Neural-network predictions for real and hypothetical materials (not calculations).

Q: What does ML-DFT (r2SCAN) give for thorium monosilicide(010) [Cmcm]?
A: The work function is 2.72 eV.

Task: estimate the ML-DFT (r2SCAN) result for MgRu5Al6 [Immm].
Answer: K0 184 GPa

Task: estimate the ML-r2SCAN+rVV10 result for Li2SnSeTe2 [Cmc21].
Answer: κL (avg., isotopically pure, 300 K, r2SCAN-BTE) 2.52 W/(m·K)

Q: What does ML-DFT (r2SCAN) give for a dilute solid solution of iron in bcc zinc?
A: The dissolution energy from the elemental solute is 0.46 eV.

Task: estimate the ML-r2SCAN with hybrid band edges result for the a-TaScO4/gallium nitride interface (remark: a learned potential made the glass; this method failed a lab check).
Answer: conduction band offset (TaScO4 relative to GaN) 1.60 eV

Q: What does ML-r2SCAN, quasi-harmonic to first order give for NbNi3Ir2 [C2/m]?
A: The r²SCAN orientation-averaged coefficient of linear thermal expansion at 300 K is 8.3 10⁻⁶/K.

Task: estimate the ML-DFT (r2SCAN) result for a neutral Pr vacancy in PrBi2O4Cl [P4/mmm] (Pr-rich).
Answer: formation enthalpy 13.38 eV

Task: estimate the ML-DFT (r2SCAN) result for Mg7B [P-6m2].
Answer: estimated Eg 0.00 eV

Q: What does ML-DFT (r2SCAN) give for Sc8Mo4AtC8Br3 [P6_3/mmc]?
A: The formation enthalpy is -0.86 eV/atom.

Task: estimate the ML-r2SCAN+rVV10 with HSE06 band edges result for Gd on Mg's site in MgCd2ZnSe4 [I-4] (remark: further charges may be stable; 4f levels left out).
Answer: (+/0) thermodynamic transition level above the valence band edge 2.21 eV

Task: estimate the ML-r2SCAN+rVV10 result for Hf3Si2 (100) [P4/mbm] grown on tungsten (110) [Im-3m], lattice match 2 (remark: this method failed a lab check).
Answer: interfacial work of separation 4.39 J m-2

Q: What does ML-r2SCAN+rVV10 give for the (Ti_Be + Be_Ti) defect complex in Be5TiN4 [Pbcm] (charge: 0)?
A: The energy required to interchange two atoms on nearby lattice sites is 2.53 eV.

Task: estimate the ML-DFT (r2SCAN) result for CaSr2SbN [P4/mmm] (300 K).
Answer: lattice contribution to thermal conductivity in the isotopically pure limit 3.7 W/(m·K)

Task: estimate the ML-DFT (r2SCAN) result for the (Zr_Tc + Tc_Zr) defect complex in Zr3Tc2Tl [P-3m1] (charge: 0).
Answer: energy required to interchange two atoms on nearby lattice sites 1.75 eV

Task: estimate the ML-r2SCAN+rVV10 result for Cs2Sc2ZrTe6 [C2/m].
Answer: me* 0.73 m₀

Task: estimate the ML-r2SCAN, from the Fermi surface result for Hf4Pd3Ga [P-6].
Answer: average Drude plasma frequency 2.77 eV